{"formula": "Na2LiGdCl6", "sg": "P21", "case": "(10-2) surface", "xc": "ML-DFT (r2SCAN)", "ionization potential [eV]": 7.6}
{"formula": "a-MgSbSe (atomic ratio Mg:Sb:Se = 26:7:67)", "xc": "ML-r2SCAN with HSE06's shift", "remark": "a learned potential made the glass; this method failed a lab check", "predicted Tauc gap [eV]": 1.8}
{"formula": "IrMoTa2", "sg": "Fm-3m, No. 225", "xc": "ML-r2SCAN+rVV10", "predicted band gap [eV]": 0.0}
{"formula": "NpO12Tl2W3", "sg": "R-3m, No. 166", "xc": "ML-r2SCAN+U+rVV10", "shear modulus [GPa]": 68}
{"formula": "MoNbO6Sn", "sg": "P4_2nm, No. 102", "case": "(100) face, from the bulk band edges", "xc": "ML-hybrid DFT (HSE06)", "ionization potential [eV]": 7.0}
{"formula": "In2SbP", "sg": "P-4m2", "case": "interstitial H", "xc": "an ML model of the study of a defect (r2SCAN+rVV10, against HSE06's band edges)", "remark": "further charges may be stable", "defect's formation energy in mid-gap, under the growth that favours it [eV]": 1.4}
{"formula": "F7GaPb", "sg": "C2/c, No. 15", "xc": "ML-r2SCAN+rVV10", "formation energy [eV per atom]": -2.4}
{"formula": "ScTaO4", "sg": "P2/c", "case": "W on Ta's site", "xc": "an ML model of the study of a defect (r2SCAN, against HSE06's band edges)", "remark": "further charges may be stable", "defect's formation energy in mid-gap, under the growth that favours it [eV]": -0.6}
{"formula": "N-terminated diamond(001) with a Ta2B overlayer", "xc": "ML-r2SCAN with HSE06 band edges", "remark": "this method failed a lab check", "electron barrier [eV]": 3.4}
{"formula": "SrYZn4Pt2", "sg": "P-1", "xc": "ML-DFT (r2SCAN)", "predicted band gap [eV]": 0.0}
{"formula": "GdNbO6Sr2", "sg": "I4/m, No. 87", "xc": "ML-DFT (r2SCAN)", "mean electron effective mass [electron masses]": 0.9}
{"formula": "PdY2Zn7", "sg": "P-4m2, No. 115", "xc": "ML-DFT (r2SCAN)", "predicted band gap [eV]": 0.0}
{"formula": "Au2InOs", "sg": "Fm-3m", "xc": "ML-DFT (r2SCAN)", "shear modulus [GPa]": 27}
{"formula": "Pb5Ti6SnO18", "sg": "P4mm", "case": "Ti and O on each other's sites, charge: 0", "xc": "ML-r2SCAN+rVV10", "energy to exchange two nearby atoms [eV]": 8.2}
{"formula": "ordered Hf0.25Zr0.75O2", "sg": "P-1, No. 2", "case": "(112) face", "xc": "ML-DFT (r2SCAN)", "ionization potential [eV]": 6.9}
{"formula": "interface of In0.5Al0.5As0.9375Sb0.0625 with ZnSeTe (Te content 68.75%) grown on InAs(001)", "xc": "ML-HSE06 with spin–orbit coupling", "remark": "this method failed a lab check", "hole barrier from the first layer into the second [eV]": 0.1}
{"formula": "Ga3POF17", "sg": "P21/c", "xc": "ML-hybrid DFT (HSE06)", "predicted band gap [eV]": 4.1}
{"formula": "interface between Pb(001) and KCl(001)", "xc": "ML-r2SCAN+rVV10 with HSE06 band edges", "electron barrier [eV]": 3.0}
{"formula": "amorphous Zr39Se33Si28", "xc": "ML-DFT (r2SCAN)", "remark": "a learned potential made the glass", "static dielectric constant": 19}
{"formula": "LaAg3Au", "sg": "P21/m", "case": "(10-2) surface", "xc": "ML-DFT (r2SCAN)", "work function [eV]": 3.6}
{"formula": "Cu4Hf3S8", "sg": "P4_332, No. 212", "xc": "ML-r2SCAN+rVV10", "shear modulus [GPa]": 34}
{"formula": "Cd2HgSTe2", "sg": "Imm2, No. 44", "xc": "ML-DFT (r2SCAN)", "formation energy [eV per atom]": -0.5}
{"formula": "FeW/HfSiO4 interface, with 7 interfacial O atoms per nm²", "xc": "ML-DFT (r2SCAN)", "remark": "a learned potential made the glass", "unrelaxed work of separation [J/m²]": 1.3}
{"formula": "Bi3K2La2Rb4S12Y", "sg": "P222, No. 16", "xc": "ML-r2SCAN+rVV10", "hole mass [m_e]": 1.1}